Surrogate-model predictions for real and hypothetical materials (not simulated directly)

Calculations on TlSn11Ge4O31F (Fmm2) with ML-r²SCAN yield a modulus of rigidity (G) of 94 GPa.

With ML-r²SCAN, we obtain for Sm$_{2}$Zn$_{7}$SiSnRh$_{2}$ (I$\bar{4}$) a modulus of rigidity (G) of 39 GPa.

Calculations on magnesium zirconium selenide (MgZr$_{4}$Se$_{8}$) (C2/m) with ML-r²SCAN+rVV10 yield a modulus of rigidity (G) of 31 GPa.

Calculations on Zn2P2S6 (C2/m) with ML-r²SCAN+rVV10 yield a modulus of rigidity (G) of 21 GPa.